At the ML-DFT (r2SCAN) level, Ti6GaMo3Au2 (space group Pm) shows an estimated VBM–CBM gap of 0.00 eV.
According to ML-r²SCAN+rVV10, amorphous Si81Cu14B5 oxide (remark: a learned potential made the glass) has a modulus of elasticity in tension of 61 GPa.
According to ML-hybrid DFT (HSE06), Sr2Pt3O8 (space group R-3m, #166) has an estimated VBM–CBM gap of 2.60 eV.
At the ML-DFT (r2SCAN) level, sodium on a gallium nitride (000-1) substrate shows an interfacial energy σ of 1.44 J/m^2.
According to ML-DFT (r2SCAN), Lu5TaN6 (space group C2/m, #12) has a bulk resistivity at room temperature of 21.9 uOhm cm.
According to ML-DFT (r2SCAN), the (115) face of PdNi15Al4 (space group P4/mmm, #123) has a *CO adsorption energy ΔE from r2SCAN of -2.09 eV.
According to ML-r²SCAN with HSE06 band edges, Si at the P position in InAl2P3 (space group Cc, #9) (remark: further charges may be stable) has an acceptor level (0/-1) above E_v of 0.57 eV.
According to ML-DFT (r2SCAN), Er2SiO4Se (space group Pbcm) has a static dielectric constant κ of 17.7.
At the ML-r²SCAN+rVV10 level, a-Si26.9B8.7Mg4O39.9N20.6 (remark: a learned potential made the glass) shows a mass density of 2.48 g/cm^3.
According to ML-r²SCAN+rVV10 with HSE06 band edges, a tetragonal Ti4O5(100)/rhombohedral RbLaO2(10-14) Schottky contact (remark: this method failed a lab check) has an n-type Schottky barrier height of 0.59 eV.
At the ML-r²SCAN+rVV10 with HSE06 band edges level, the Se vacancy in Ge2Sb2Se5 (space group P-3m1, #164) (at the chemical potential limit most favorable to the defect) (remark: further charges may be stable) shows an energy of defect formation with the Fermi level at the gap centre of 0.88 eV.
At the ML model of a dielectric-dependent hybrid+SOC level, the β-Al0.5Ga1.5O3/β-Al0.75In0.25GaO3 heterojunction, strained to β-Al0.5In0.5GaO3 (−201) (remark: this method failed a lab check) shows a CBO (β-Al0.75In0.25GaO3 relative to β-Al0.5Ga1.5O3) of 0.23 eV.
At the ML-r²SCAN+rVV10 with HSE06 band edges level, a thallium(0001)/Sr-terminated strontium hafnate (101) stack shows an n-type Schottky barrier height of 2.74 eV.
At the ML-r²SCAN+rVV10 level, amorphous Sr51Sb10Te23Se16 (remark: a learned potential made the glass) shows a mass density of 4.73 g/cm^3.
At the ML-r²SCAN+rVV10 level, PbSiSe2 (space group Pm, #6) shows an average lattice thermal conductivity κ_L at 300 K without isotope scattering (Boltzmann transport equation, r2SCAN) of 1.63 W/m-K.
According to ML-DFT (r2SCAN), a-Mg22.8Ta9.8P6.7O54N6.7 (remark: a learned potential made the glass) has a static dielectric constant of 11.8.
At the ML-hybrid DFT (HSE06) level, Sc on Ta's site in Ca3Ta2O8 (space group C2/c) (remark: further charges may be stable) shows a donor level (+1/0) above E_v of 1.15 eV.
At the ML-r²SCAN+rVV10 level, NiGeO3 (space group R-3) shows a G of 104 GPa.
At the ML-r²SCAN+rVV10 level, amorphous titanium lanthanum oxide (Ti0.7La0.3O1.85) (remark: a learned potential made the glass) shows a modulus of elasticity in tension of 106 GPa.
At the ML-r²SCANh level, Al12GeO19 (space group Ama2, #40) (remark: without LO-TO splitting) shows a maximum zone-center phonon frequency (no LO-TO splitting) of 1023 cm⁻¹.
According to ML-DFT (r2SCAN), La2RhPdP2O2 (space group P-4m2, #115) has an estimated VBM–CBM gap of 0.00 eV.
At the ML-RPBE level, the (0001) surface of Hf2CBi (space group P63/mmc) shows a C adsorption energy (RPBE) of 1.90 eV.
At the ML-r²SCAN+rVV10 with HSE06 band edges level, monolayer tin monoxide/molybdenum(111) (remark: this method failed a lab check) shows an n-type Schottky barrier height of 1.82 eV.
According to ML-DFT (r2SCAN), largely disordered PbCa on amorphous ZrO2 with 4.5 O/nm² between them (remark: a learned potential made the glass) has an unrelaxed work of separation of 3.32 J/m^2.
According to ML-DFT (r2SCAN), Hf3TiN4 (space group R-3m) has a bulk resistivity at room temperature of 22.2 uOhm cm.
According to ML-r²SCAN+rVV10, the (010) surface of FeSI (space group Pca21) has an ionization energy of 6.00 eV.
At the ML-r²SCAN+rVV10 with HSE06 band edges level, the cubic thallium chloride (100)/tetragonal barium calcium tungstate (001) interface, lattice match 3 shows a VBO (TlCl relative to Ba2CaWO6) of 1.26 eV.
At the ML-r²SCAN, from the Fermi surface level, AcAu2Ge2 (space group C2/c) shows an average plasma frequency ω_p of 3.46 eV.
According to ML-r²SCAN+D4, the (100) surface of Ni5InAs (space group P4/mmm) has a surface energy of 1.80 J/m^2.
According to ML-DD-RSH-CAM, Mg at the Sc position in ScNbO4 (space group P2/c, #13) (remark: further charges may be stable) has an acceptor level (0/-1) above E_v of 1.72 eV.
At the ML-DFT (r2SCAN) level, BaBi2Si3O9(TeO3) (space group P2_13, #198) shows a hole effective mass of 7.6 m₀.
According to ML-DFT (PBEsol), the (001) face of YGaO3 (space group Pnma, #62) has a surface energy of 1.53 J/m^2.